Machine-learning estimates, not calculations

surrogate HSE06 run on monoclinic HfO2, silver substituting for hafnium paired with a Cu_i interstitial (remark: shallow levels aren't counted) finished: ε(-2/-4) − E_V = 5.48 eV
surrogate HSE06 run on rhombohedral LaAlO3, one As atom in place of a host La atom paired with interstitial Cr at nearest-neighbour distance (remark: shallow levels aren't counted) finished: transition level above valence band (-2/-3) = 4.97 eV
ML-predicted HSE06 run on zinc-blende GaAs, F on As's site next to interstitial Cr (remark: shallow levels aren't counted) finished: +2/+1 level, VBM-referenced = 0.48 eV
estimated HSE06 run on 4H-SiC (space group P63mc), Al_Si-N_i complex (remark: shallow levels aren't counted) finished: transition level above valence band (+1/0) = 0.53 eV
ML-HSE06 run on wurtzite AlN (space group P63mc), interstitial N next to interstitial vanadium (V, which isn't a vacancy) (remark: shallow levels aren't counted) finished: (0/+1) CTL above the VBM = 3.14 eV
ML-estimated HSE06 run on α-Al2O3, N on O's site next to Sc on Al's site (remark: shallow levels aren't counted) finished: ε(0/-1) referenced to the valence band edge = 3.08 eV
estimated HSE06 run on α-quartz GeO2, P occupying one Ge site directly beside a single Ag atom replacing Ge (remark: shallow levels aren't counted) finished: transition level above valence band (-1/-2) = 3.13 eV
surrogate HSE06 run on diamond cubic Si (space group Fd-3m), Ag on Si's site next to interstitial Cu (remark: shallow levels aren't counted) finished: transition level for +1/0 relative to the VBM = 0.41 eV
surrogate HSE06 run on bixbyite In2O3 (space group Ia-3), Li_i interstitial beside a phosphorus atom occupying an indium site (remark: shallow levels aren't counted) finished: ε(+3/+1) above the valence band maximum = 2.18 eV
ML-predicted HSE06 run on monoclinic ZrO2, complex of I in place of one O atom and interstitial Na (remark: shallow levels aren't counted) finished: energy of the +5/+4 transition above the valence band top = 0.11 eV
ML-estimated HSE06 run on tetragonal rutile SnO2, C on Sn's site next to a vacancy of O (remark: shallow levels aren't counted) finished: location of ε(+1/0) above the valence band edge = 2.72 eV
ML-HSE06 run on C (space group Fd-3m), Fe_i defect next to As substituting for C (remark: shallow levels aren't counted) finished: position of the 0/-1 level above the VBM = 4.66 eV
ML-estimated HSE06 run on β-Ga2O3 (space group C2/m), substitutional Y on the Ga sublattice next to interstitial F (remark: shallow levels aren't counted) finished: 0/-1 level, VBM-referenced = 1.25 eV
surrogate HSE06 run on diamond-cubic Ge (space group Fd-3m), interstitial N next to interstitial O (remark: shallow levels aren't counted) finished: ε(0/-1) referenced to the valence band edge = 0.62 eV
ML-HSE06 run on cuprite (Cu2O), Nb_Cu-Ti_Cu pair (remark: shallow levels aren't counted) finished: (+3/+2) level measured from the valence band maximum = 0.53 eV
estimated HSE06 run on 2H-WSe2, first-neighbour pair formed by the V_Se defect and the K_W substitutional defect (remark: shallow levels aren't counted) finished: thermodynamic -1/-2 level above the valence band = 1.07 eV
ML-HSE06 run on wurtzite BeO, C on O's site next to Mg on Be's site (remark: shallow levels aren't counted) finished: +3/+2 ionization level above the VBM = 1.43 eV
ML-estimated HSE06 run on wurtzite GaN (space group P63mc), complex of S substituting for N and a W_Ga substitution (remark: shallow levels aren't counted) finished: +4/+3 level relative to the VBM = 0.63 eV
estimated HSE06 run on β-Si3N4, nearest-neighbour configuration of the As-on-Si substitution and the O_N substitutional defect (remark: shallow levels aren't counted) finished: E(0/-2) − E_VBM = 4.44 eV
ML-predicted HSE06 run on HfZrO4 (space group Pc), nearest-neighbor pair of a Fe interstitial and a Ti atom occupying a Zr site, an ordered alloy (remark: shallow levels aren't counted) finished: +1/0 level, VBM-referenced = 3.43 eV
ML-estimated HSE06 run on InGaZnO4 (space group P2/m), 1NN complex of Sn occupying one In site with one Na atom in place of a host In atom, an ordered alloy (remark: shallow levels aren't counted) finished: (0/-1) level measured from the valence band maximum = 0.62 eV
ML-estimated HSE06 run on low quartz (SiO2), nearest-neighbor pair of a Cu atom at an interstitial site and Ca in place of one Si atom (remark: shallow levels aren't counted) finished: thermodynamic charge transition level (-1/-3) from the valence band = 7.44 eV
surrogate HSE06 run on SiGe, ordered as zinc blende (the real alloy is random), Mg_Si-V_Ge pair (remark: shallow levels aren't counted) finished: location of ε(-1/-2) above the valence band edge = 0.57 eV
estimated HSE06 run on MgO (space group Fm-3m), nearest-neighbour pair of the Nb_Mg substitutional defect and substitutional Al on the Mg site (remark: shallow levels aren't counted) finished: transition level above valence band (0/-1) = 6.47 eV